Rough figures, taken from calculations and perturbed at random.

The approximate r2SCAN meta-GGA energy relative to the main interface site (in place of N, in the second atomic layer of GaN) for Sb in place of N at the interface of Al0.25Ga0.75N on GaN(0001) (2.85×10¹⁴ per cm²) is 0.0 eV.
Entry for B in place of Ga or In at the interface of In0.25Ga0.75As on GaAs(001) (1.56×10¹⁴ per cm²): approximate r2SCAN meta-GGA energy relative to the main interface site (in place of Ga, in the interior of GaAs) = 0.11 eV.
Q: What is the approximate HSE06 hybrid DFT energy relative to the main interface site (in place of In, in the interior of InP) for substitutional Fe on the Ga or In site at the In$_{0.5}$Ga$_{0.5}$As/InP(001) heterointerface (1.43×10¹⁴ per cm²)? A: -0.01 eV.
In approximate HSE06 hybrid DFT, the energy relative to the main interface site (in place of Si, in the interior of Si0.5Ge0.5) associated with substitutional Ga on Ge or Si sites at the Si$_{0.5}$Ge$_{0.5}$/Si(110) interface (1.19×10¹⁴ per cm²) (remark: the alloy is an ordered stand-in) is about -0.1 eV.
With exchange and correlation described by approximate r2SCAN meta-GGA, the energy relative to the main interface site (in place of Ga, in the interior of GaN) for substitutional B on the Al or Ga site at the Al$_{0.25}$Ga$_{0.75}$N/GaN(0001) heterointerface (2.85×10¹⁴ per cm²) is about 0.07 eV.
The approximate HSE06 hybrid DFT functional places the energy relative to the main interface site (in place of Al, in the interior of AlAs) for In in place of Al or Ga at the interface of AlAs on GaAs(001) (1.56×10¹⁴ per cm²) at about 0.0 eV.
If approximate HSE06 hybrid DFT is used for the chlorine interstitial at the interface between In$_{0.5}$Al$_{0.5}$As and the In$_{0.5}$Ga$_{0.5}$As(001) substrate (1.44×10¹⁴ per cm²), the resulting energy relative to the main interface site (as an interstitial, in the interior of In0.5Al0.5As) is 0.05 eV.
Evaluating the energy relative to the main interface site (in place of Si, in the first atomic layer of Si) for an interfacial Tl_Ge or Tl_Si defect in the Ge/Si(110) heterostructure (1.59×10¹⁴ per cm²) with approximate r2SCAN meta-GGA gives about 0.13 eV.
In the case of In_Ge or In_Si at the interface between Si and the Si$_{0.75}$Ge$_{0.25}$(001) substrate (1.66×10¹⁴ per cm²) (remark: the alloy is an ordered stand-in), the energy relative to the main interface site (in place of Si, in the interior of Si0.75Ge0.25) from approximate r2SCAN meta-GGA is about 0.00 eV.
For an interfacial Mg_Ge or Mg_Si defect in the Ge/Si(001) heterostructure (1.69×10¹⁴ per cm²), we find the approximate r2SCAN meta-GGA energy relative to the main interface site (in place of Si, in the sixth atomic layer of Si) to be 1.02 eV.
Method: approximate r2SCAN meta-GGA; property: energy relative to the main interface site (in place of As, in the interior of AlAs); structure: the AlAs/GaAs(001) heterojunction with an interfacial O_As defect (1.56×10¹⁴ per cm²) (remark: a nearly equal site gives another shift); value: 0.1 eV.
The approximate r2SCAN meta-GGA data give the energy relative to the main interface site (in place of Ge, in the third atomic layer of Ge) for Be substituting for Ge or Si at the interface between Si$_{0.5}$Ge$_{0.5}$ and the Ge(001) substrate (1.55×10¹⁴ per cm²) (remark: the alloy is an ordered stand-in) as 0.04 eV.
The approximate r2SCAN meta-GGA prediction for the energy relative to the main interface site (in place of Si, in the first atomic layer of Si0.5Ge0.5) of Sb in place of Ge or Si at the interface of Si0.5Ge0.5 on Ge(001) (1.55×10¹⁴ per cm²) (remark: the alloy is an ordered stand-in) is about 0.04 eV.
Checked the approximate HSE06 hybrid DFT energy relative to the main interface site (in place of N, in the interior of GaN) for the AlN/GaN(0001) heterojunction with an interfacial Bi_N defect (2.85×10¹⁴ per cm²) and got about 0.00 eV.
